Within ML-r²SCAN with HSE06 band edges, Clᵢ in orthorhombic TiCl₄ [No. 43] (remark: further charges may be stable) is found to have an acceptor ionization energy (0/−1) of 2.11 eV.

V_N in rock-salt-derived Mg₂NbN₃ [No. 12] was studied in ML-DD-RSH-CAM (remark: further charges may be stable), where its acceptor ionization energy (0/−1) equals 2.19 eV.

Within ML-r²SCAN with HSE06 band edges, Br_Se in monoclinic Cu₃In₂GaSe₆ [No. 5] (remark: further charges may be stable) is found to have an acceptor ionization energy (0/−1) of 1.15 eV.

Within ML-r²SCAN with HSE06 band edges, Br_Se in cubic Cd₈Se₇S [No. 216] (remark: further charges may be stable) is found to have an acceptor ionization energy (0/−1) of 1.96 eV.

Sn_Bi in orthorhombic SmBiS₃ [No. 62] was studied in ML-DD-RSH-CAM (remark: further charges may be stable; 4f levels left out), where its acceptor ionization energy (0/−1) equals 0.99 eV.

N_S in rhombohedral MgS [No. 160] was studied in ML-DFT-HSE06 (remark: further charges may be stable), where its acceptor ionization energy (0/−1) equals 1.31 eV.

Within ML-r²SCAN with HSE06 band edges, Pt_O in triclinic NaPr(SeO₄)₂ [No. 2] (remark: further charges may be stable; 4f levels left out) is found to have an acceptor ionization energy (0/−1) of 4.04 eV.

Within ML-r²SCAN with HSE06 band edges, Sn_Bi in rhombohedral Bi₆SeO₁₂ [No. 148] (remark: further charges may be stable) is found to have an acceptor ionization energy (0/−1) of 2.12 eV.